# Estimates from a network trained on simulations for materials that may not exist (not first-principles results)

When the CdSe1−xTex (x = 0.6875)/In0.75Al0.25As0.75Sb0.25 heterojunction, coherently strained to (001)-oriented GaSb is calculated with ML-HSE06 with spin–orbit coupling (remark: this method failed a lab check), the CBO (In0.75Al0.25As0.75Sb0.25 − CdSe0.3125Te0.6875) is -0.29 eV.
When the (210) surface of NaAgAs2 in Pna21 (from the bulk band edges) is calculated with ML-HSE06 hybrid DFT, the IP is 4.27 eV.
When P vacancy in AgScP2Te6 in P-31c is calculated with ML-r2SCAN+rVV10 with HSE06 band edges (remark: further charges may be stable), the trap level Et − Ev (0/+) is 0.69 eV.
When BaSb2O6 (10-12) (P-31m) grown on InTaO4 (010) (P2/c) is calculated with ML-r2SCAN+rVV10 (remark: this method failed a lab check), the work of separation is 1.28 J m⁻².
When TiB on ZnS(001) is calculated with ML-r2SCAN meta-GGA, the interface energy is 0.70 J m⁻².
When amorphous Y67In33 oxide is calculated with ML-r2SCAN+rVV10 (remark: a learned potential made the glass), the mass density (ρ) is 5.66 g/cm³.
We ran ML-HSEsol on beryllium silicon nitride (BeSiN2) in Pna2_1, No. 33 and found that its estimated VBM–CBM gap is 6.65 eV.
When Na6BaO4 in Pmc2_1, No. 26 is calculated with ML-G0W0 with spin-orbit coupling, the estimated VBM–CBM gap is 4.22 eV.
We ran ML-r2SCAN meta-GGA on the (Au_Pd + Pd_Au) defect complex in PdAu2Sn6 in C2/m, No. 12 (charge: 0) and found that its energy cost of swapping two nearby atoms is 0.17 eV.
When the (102) surface of EuRhAl4Si2 in P4/mmm is calculated with ML-r2SCAN meta-GGA, the γ_surf is 1.12 J m⁻².
When a-SiO2/(Lu,Po)Ox/a-HfO2 (Lu:Po = 50:50 in the interlayer) is calculated with ML-r2SCAN meta-GGA (remark: a learned potential made the glass; this method failed a lab check; the HfO2 is largely crystalline), the change in threshold voltage is -0.696 V.
We ran ML-r2SCAN with HSE06 band edges on Si on V's site in CuVO3 in R-3 (remark: further charges may be stable) and found that its trap level Et − Ev (-/0) is 0.16 eV.
When BeGa2Te4 in P1, No. 1 is calculated with ML-r2SCAN meta-GGA, the clamped-ion permittivity ε∞ computed with the r2SCAN functional is 8.9.
We ran ML-r2SCAN meta-GGA on amorphous silicon aluminum titanium oxynitride (Si0.47Al0.42Ti0.11O1.486N0.203) (remark: a learned potential made the glass) and found that its estimated band gap (tail states included) is 2.45 eV.
When H at an interstitial site (H_{i}) in Sr2Zr3O8 in C2/m, No. 12 (at the defect's most favorable μ limit) is calculated with ML-r2SCAN with HSE06 band edges (remark: further charges may be stable), the ΔHf (EF = E_VBM + Eg/2) is 0.39 eV.
When bismuth oxyiodide (BiOI) in P4_122, No. 91 is calculated with ML-DD-RSH-CAM with spin-orbit coupling, the estimated VBM–CBM gap is 2.41 eV.
When the Y2NbGa10(001) surface in I4/mmm, No. 139 is calculated with ML-r2SCAN meta-GGA, the γ_surf is 0.93 J m⁻².
We ran ML-r2SCAN+rVV10 on amorphous B0.69Te0.18Si0.13O1.66 (remark: a learned potential made the glass) and found that its ΔE_form is -2.28 eV/atom.
When amorphous P0.55Na0.26K0.19O1.6 is calculated with ML-r2SCAN+rVV10 (remark: a learned potential made the glass), the ΔE_form is -2.42 eV/atom.
When amorphous In0.61La0.29Sn0.1O1.55 is calculated with ML-r2SCAN meta-GGA (remark: a learned potential made the glass), the dielectric constant κ (static) is 18.4.
We ran ML-r2SCAN meta-GGA on the (As_Cr + Cr_As) defect complex in Cr3Fe3SiAs2 in P-62m, No. 189 (charge: 0) and found that its energy cost of swapping two nearby atoms is 2.54 eV.
When FrPdS2O in C2/c, No. 15 is calculated with ML-r2SCAN+rVV10, the G is 9.2 GPa.
We ran ML-HSE06 on a learned potential's paths on migration of the Ag interstitial in Ag2CdGeSe2S2 in C2, No. 5 (ion charge: 1, path: the easiest) and found that its E_mig is 0.18 eV.
When the PbZrxTi1−xO3 (x = 0.5)/LaGaO3 heterojunction, coherently strained to (001)-oriented PbHfO3 is calculated with an ML model of a dielectric-dependent hybrid with spin–orbit coupling (remark: this method failed a lab check), the VBO (PbZr0.5Ti0.5O3 − LaGaO3) is 0.86 eV.
We ran ML-r2SCAN meta-GGA on W4PdInN2 in P2/m and found that its estimated VBM–CBM gap is 0.00 eV.
When Mg8Ge3PbS16 in Pnma, No. 62 is calculated with ML-r2SCAN meta-GGA, the G is 30.5 GPa.
When MgCd4O5 in C2/m, No. 12 is calculated with ML-HSE06 hybrid DFT, the estimated VBM–CBM gap is 1.43 eV.
When the GaAs1−xSbx (x = 0.0625)/GaAs1−xPx (x = 0.5) heterojunction, coherently strained to (001)-oriented GaAs is calculated with ML-HSE06 with spin–orbit coupling (remark: this method failed a lab check), the CBO (GaAs0.5P0.5 − GaAs0.9375Sb0.0625) is 0.32 eV.
When the β-Al0.25In0.5Ga1.25O3/β-(AlxIn1−x)2O3 (x = 0.75) heterojunction, coherently strained to (010)-oriented β-Al1.25In0.5Ga0.25O3 is calculated with an ML model of a dielectric-dependent hybrid with spin–orbit coupling (remark: this method failed a lab check), the VBO (β-Al0.25In0.5Ga1.25O3 − β-Al1.5In0.5O3) is 0.39 eV.
When Cs3KGeO4 in P2_1/c, No. 14 is calculated with ML-r2SCAN meta-GGA, the enthalpy of formation is -1.78 eV/atom.
We ran ML-r2SCAN+rVV10 on Ca3AgCI3 in P-1, No. 2 and found that its K0 is 25.7 GPa.
We ran ML-r2SCAN meta-GGA on CaRh2NpF8 in Pmmm, No. 47 and found that its enthalpy of formation is -2.93 eV/atom.